Approximate values from a learned model for real and hypothetical materials

compound; theory; remark; predicted Eg (Tauc) [eV]
amorphous Hf70Ti14Zr10Al6 oxide; ML-r²SCAN with HSE06's shift; "a learned potential made the glass; this method failed a lab check"; 4.37
amorphous Sb10As6Se84; ML-r²SCAN with HSE06's shift; "a learned potential made the glass; this method failed a lab check"; 1.34
Si0.56Na0.24K0.2O1.34 glass; ML-r²SCAN with HSE06's shift; "a learned potential made the glass; this method failed a lab check"; 5.49
Zr0.66Ba0.26Si0.08O1.74 glass; ML-r²SCAN with HSE06's shift; "a learned potential made the glass; this method failed a lab check"; 5.30
amorphous W74P21Si5 oxide; ML-r²SCAN with HSE06's shift; "a learned potential made the glass; this method failed a lab check"; 3.99
amorphous Ga10Te58Se32; ML-r²SCAN with HSE06's shift; "a learned potential made the glass; this method failed a lab check"; 0.66
ZrLaZnOxNy glass (Zr:La:Zn = 84:10:6, O:N = 56:44); ML-r²SCAN with HSE06's shift; "a learned potential made the glass; this method failed a lab check"; 3.09
BCaOxNy glass (B:Ca = 60:40, O:N = 35:65); ML-r²SCAN with HSE06's shift; "a learned potential made the glass; this method failed a lab check"; 4.35
Al0.67Y0.28La0.05O1.5 glass; ML-r²SCAN with HSE06's shift; "a learned potential made the glass; this method failed a lab check"; 5.93
In19Se47Te34 glass; ML-r²SCAN with HSE06's shift; "a learned potential made the glass; this method failed a lab check"; 0.83
amorphous As52Sb8Ge14Te26; ML-r²SCAN with HSE06's shift; "a learned potential made the glass; this method failed a lab check"; 0.58
amorphous Hf47Ge46Si7 oxynitride with 23% N; ML-r²SCAN with HSE06's shift; "a learned potential made the glass; this method failed a lab check"; 4.00
amorphous Cu41P31Al21Li7 oxide; ML-r²SCAN with HSE06's shift; "a learned potential made the glass; this method failed a lab check"; 4.36
Si0.53Ta0.47O2.235 glass; ML-r²SCAN with HSE06's shift; "a learned potential made the glass; this method failed a lab check"; 5.12
Si0.96Al0.04O1.98 glass; ML-r²SCAN with HSE06's shift; "a learned potential made the glass; this method failed a lab check"; 7.84
NbHfLaOxNy glass (Nb:Hf:La = 43:33:24, O:N = 59:41); ML-r²SCAN with HSE06's shift; "a learned potential made the glass; this method failed a lab check"; 3.19
Ti0.84Y0.1Nb0.06O1.98 glass; ML-r²SCAN with HSE06's shift; "a learned potential made the glass; this method failed a lab check"; 4.06
SiSrOxNy glass (Si:Sr = 93:7, O:N = 17:83); ML-r²SCAN with HSE06's shift; "a learned potential made the glass; this method failed a lab check"; 4.61
Si0.61Al0.29P0.1O1.905 glass; ML-r²SCAN with HSE06's shift; "a learned potential made the glass; this method failed a lab check"; 6.91
Sb18Se76Te6 glass; ML-r²SCAN with HSE06's shift; "a learned potential made the glass; this method failed a lab check"; 1.11
amorphous Si74Pd26 oxynitride with 25% N; ML-r²SCAN with HSE06's shift; "a learned potential made the glass; this method failed a lab check"; 3.65
amorphous Hf78Al17Fe5 oxide; ML-r²SCAN with HSE06's shift; "a learned potential made the glass; this method failed a lab check"; 4.93
Ge29S34Se37 glass; ML-r²SCAN with HSE06's shift; "a learned potential made the glass; this method failed a lab check"; 1.91
Ge10S41Sb49 glass; ML-r²SCAN with HSE06's shift; "a learned potential made the glass; this method failed a lab check"; 0.65